Surrogate-model predictions

surrogate r2SCAN+rVV10 gives Nb₃Ge(110) deposited on trigonal SiO₂(10-10) (remark: this method failed a lab check: work of separation) a work of separation of 3.19 J/m².